Estimates from a network trained on simulations (not simulated directly):

Calculations on SrN4 (Pnma) with ML-DFT-r2SCAN yield a shear modulus μ of 22.6 GPa.
With ML-r2SCAN+rVV10, we obtain for Mo4Cr2Mn3As6 (C2) a shear modulus μ of 66 GPa.
With ML-r2SCAN+rVV10, we obtain for PtGeW4 (C2/m) a shear modulus μ of 125 GPa.
Calculations on Au4Al4YCa (R-3) with ML-DFT-r2SCAN yield a shear modulus μ of 34.7 GPa.
Calculations on ZnLiAsO4 (R3) with ML-r2SCAN+rVV10 yield a shear modulus μ of 27.7 GPa.
Calculations on TiSrSiO5 (C2/c) with ML-DFT-r2SCAN yield a shear modulus μ of 68 GPa.
With ML-DFT-r2SCAN, we obtain for Al3MgNa (I-4m2) a shear modulus μ of 27.8 GPa.
Calculations on Ga3Ta5B (P63/mcm) with ML-DFT-r2SCAN yield a shear modulus μ of 137 GPa.
Calculations on SnPd3Nb2 (P-3m1) with ML-DFT-r2SCAN yield a shear modulus μ of 42.7 GPa.
Calculations on MnLuGe2 (Cmmm) with ML-DFT-r2SCAN yield a shear modulus μ of 61 GPa.
With ML-DFT-r2SCAN, we obtain for GdSc7Au8O24 (P2/m) a shear modulus μ of 57 GPa.
Calculations on Au2BaAs4 (Fddd) with ML-DFT-r2SCAN yield a shear modulus μ of 12.8 GPa.
With ML-r2SCAN+rVV10, we obtain for ordered HgSe0.2S0.8 (P3m1) a shear modulus μ of 12.8 GPa.
With ML-DFT-r2SCAN, we obtain for MgHfCu2 (Fm-3m) a shear modulus μ of 56 GPa.
Calculations on NdLi3OSe2 (P4/nmm) with ML-r2SCAN+rVV10 yield a shear modulus μ of 36.8 GPa.
With ML-DFT-r2SCAN, we obtain for La2Cu2RuO2Se (P4mm) a shear modulus μ of 39.0 GPa.